# Predictions of a model fitted to DFT for real and hypothetical materials (not simulated directly)

| crystal | functional | remark | tensile modulus [GPa] |
|---|---|---|---|
| amorphous La72Mo16Zr10Hf2 oxide | ML-r2SCAN+rVV10 | a learned potential made the glass | 80 |
| glassy La0.62Y0.27Ti0.11O1.555 | ML-r2SCAN+rVV10 | a learned potential made the glass | 88 |
| amorphous Co62Hf23B15 | ML-r2SCAN meta-GGA | a learned potential made the glass; the modulus is about 15% above a fully relaxed glass's | 154 |
| glassy Ti0.65C0.16O0.19 (ρ = 2.510 g/cm³) | ML-r2SCAN+rVV10 | a learned potential made the glass | 186 |
| amorphous TiO2-Nb2O5-Al2O3 (molar ratio 69.3:16.3:14.4) | ML-r2SCAN+rVV10 | a learned potential made the glass | 114 |
| amorphous Fe67Ca22Co11 | ML-r2SCAN meta-GGA | a learned potential made the glass; the modulus is about 15% above a fully relaxed glass's | 69 |
| glassy Hf0.57In0.28Ga0.15O1.785 | ML-r2SCAN+rVV10 | a learned potential made the glass | 130 |
| glassy SiYBOxNy (Si:Y:B = 81:13:6, O:N = 77:23) | ML-r2SCAN+rVV10 | a learned potential made the glass | 97 |